Crystal & Theory & Remark & Electron injection barrier [eV] \\
\hline
P63/mmc Mo2GaC(0001) on R-3c NdAlO3(11-20), fit 3 & ML-r2SCAN+rVV10 with HSE06 band edges & this method failed a lab check; 4f levels left out & 1.6 \\
AuSn(0001)/cubic ZnS(100) interface & ML-r2SCAN+rVV10 with HSE06 band edges & this method failed a lab check & 1.7 \\
Zr$_5$Te$_6$(10-11)/RbDyO$_2$(10-11) interface & ML-r2SCAN+rVV10 with HSE06 band edges & this method failed a lab check; 4f levels left out & 1.5 \\
MoB(001)/As$_2$Se$_3$(010) interface & ML-r2SCAN+rVV10 with HSE06 band edges & this method failed a lab check & 1.1 \\
Cu(110)/Ba$_2$PdF$_6$(100) interface & ML-r2SCAN+rVV10 with HSE06 band edges & this method failed a lab check & 1.1 \\
P6/mmm ThNi2(10-11) on P41212 TeO2(101) & ML-r2SCAN+rVV10 with HSE06 band edges & this method failed a lab check & 1.2 \\
Nb(100)/BaTiF$_6$(11-20) interface & ML-r2SCAN+rVV10 with HSE06 band edges & this method failed a lab check & 0.5 \\
hexagonal C(0001)/GaAs(110) interface, fit 3 & ML-r2SCAN+rVV10 with HSE06 band edges & this method failed a lab check & 0.7 \\
I4/mmm ZrAl3(101) on P-4m2 InGaSb2(100) [zincblende (110)] & ML-r2SCAN+rVV10 with HSE06 band edges & this method failed a lab check & 0.0 \\
I4/mcm Ta2Ni(211) on I41/a CaWO4(112), fit 3 & ML-r2SCAN+rVV10 with HSE06 band edges & this method failed a lab check & 0.9 \\
LaPb$_3$(100)/tetragonal Nd$_2$O$_2$Se(101) interface & ML-r2SCAN+rVV10 with HSE06 band edges & this method failed a lab check; 4f levels left out & 0.8 \\
Pm-3m NiAl(110) on Ia-3 Lu2O3(110) & ML-r2SCAN+rVV10 with HSE06 band edges & this method failed a lab check & 1.9 \\